Values estimated by a neural network for materials that may not exist (not calculations):

Q: What does ML-DFT-r2SCAN give for CsZn2F5 [Immm]?
A: The effective mass of holes is 3.9 m0.

Q: What does ML-DFT-r2SCAN give for SrPb2W2S3O16 [P-1]?
A: The effective mass of holes is 8.7 m0.